crystal & method & remark & VBM of the film relative to the substrate [eV] \\
\hline
RbDyS$_2$(0001)/LaCuO$_2$(11$\bar{2}$0) heterojunction, coincidence cell 2 & ML-r2SCAN+rVV10 with HSE06 band edges & 4f levels left out & 1.23 \\
CuScO$_2$(10$\bar{1}$0)/Ag$_2$GeS$_3$(010) heterojunction & ML-r2SCAN+rVV10 with HSE06 band edges & - & -0.43 \\
hexagonal ZnS(10$\bar{1}$0) [4H polytype]/BaO$_2$(001) heterojunction & ML-r2SCAN+rVV10 with HSE06 band edges & - & 0.04 \\
KNdTe$_2$(10$\bar{1}$4)/BeTe(110) heterojunction & ML-r2SCAN+rVV10 with HSE06 band edges & 4f levels left out & 0.12 \\
GdTaO$_4$(001)/cubic ZnS(110) heterojunction & ML-r2SCAN+rVV10 with HSE06 band edges & 4f levels left out & -2.19 \\
Ba$_3$Nb$_2$O$_8$(01$\bar{1}$2)/GeS(100) heterojunction & ML-r2SCAN+rVV10 with HSE06 band edges & - & -2.89 \\
hexagonal GaN(11$\bar{2}$0)/Cu$_3$NbS$_4$(110) heterojunction & ML-r2SCAN+rVV10 with HSE06 band edges & - & -0.60 \\
cubic C(111)/AgYTe$_2$(101) heterojunction & ML-r2SCAN+rVV10 with HSE06 band edges & - & -0.98 \\
PbS(110)/YN(100) heterojunction & ML-r2SCAN+rVV10 with HSE06 band edges & - & 0.19 \\
LaLuO$_3$(100)/TaRuSb(110) heterojunction & ML-r2SCAN+rVV10 with HSE06 band edges & - & -3.29 \\
Na$_3$Sb(0001)/Zn$_3$P$_2$(100) heterojunction & ML-r2SCAN+rVV10 with HSE06 band edges & - & -0.18 \\
NdSF(001)/InSe(0001) (P6$_3$/mmc) heterojunction & ML-r2SCAN+rVV10 with HSE06 band edges & 4f levels left out & -1.18 \\
Sc$_2$Se$_3$(001)/Ag$_2$BaGeS$_4$(001) heterojunction & ML-r2SCAN+rVV10 with HSE06 band edges & - & 0.09 \\
P3121 GaPO4(0001) on R-3m Ba3P2O8(0001) & ML-r2SCAN+rVV10 with HSE06 band edges & - & -0.68 \\
Mg$_2$Sn(111)/SiS$_2$(100) heterojunction & ML-r2SCAN+rVV10 with HSE06 band edges & - & 3.77 \\
P63/mmc InGaO3(11-20) on F-43m AlSb(110) & ML-r2SCAN+rVV10 with HSE06 band edges & - & -3.05 \\
tetragonal GeO$_2$(100)/rhombohedral Al$_2$O$_3$(0001) heterojunction & ML-r2SCAN+rVV10 with HSE06 band edges & - & -2.19 \\
hexagonal GaN(11$\bar{2}$0)/MoSe$_2$(0001) heterojunction & ML-r2SCAN+rVV10 with HSE06 band edges & - & -0.96 \\
Sr$_2$ZnN$_2$(001)/ZnGa$_2$S$_4$(100) heterojunction & ML-r2SCAN+rVV10 with HSE06 band edges & - & 2.45 \\
MgSc$_2$S$_4$(100)/SrZn$_2$As$_2$(0001) heterojunction & ML-r2SCAN+rVV10 with HSE06 band edges & - & -2.11 \\
BiOCl(001)/BaNiF$_6$(10$\bar{1}$0) heterojunction & ML-r2SCAN+rVV10 with HSE06 band edges & - & 2.45 \\
MgTa$_2$O$_6$(101)/Ca$_2$Si(100) heterojunction & ML-r2SCAN+rVV10 with HSE06 band edges & - & -4.22 \\
YPO$_4$(100)/CuInS$_2$(101) heterojunction & ML-r2SCAN+rVV10 with HSE06 band edges & - & -3.42 \\
AgInS$_2$(110)/AlF$_3$(01$\bar{1}$2) heterojunction & ML-r2SCAN+rVV10 with HSE06 band edges & - & 6.00 \\
ZnAl$_2$O$_4$(100)/BeO(11$\bar{2}$0) heterojunction & ML-r2SCAN+rVV10 with HSE06 band edges & - & -0.57 \\
P-3m1 Mg3Sb2(0001) on F-43m InP(110) & ML-r2SCAN+rVV10 with HSE06 band edges & - & 0.77 \\
ε-GaSe(0001)/Ca$_3$SnO(100) heterojunction & ML-r2SCAN+rVV10 with HSE06 band edges & - & -2.05 \\
GeAsSe(001)/BaAu$_2$P$_4$(011) heterojunction & ML-r2SCAN+rVV10 with HSE06 band edges & - & -1.21 \\
Cu$_3$TaTe$_4$(110)/GaAs(110) heterojunction & ML-r2SCAN+rVV10 with HSE06 band edges & - & 0.13 \\
K$_3$As(0001)/CoAsS(010) heterojunction & ML-r2SCAN+rVV10 with HSE06 band edges & - & 0.82 \\
RbF(100)/ZnSe(110) heterojunction & ML-r2SCAN+rVV10 with HSE06 band edges & - & -2.24 \\
Ama2 Sr2GeSe4(100) on P63/mmc WSe2(0001) & ML-r2SCAN+rVV10 with HSE06 band edges & - & -0.14 \\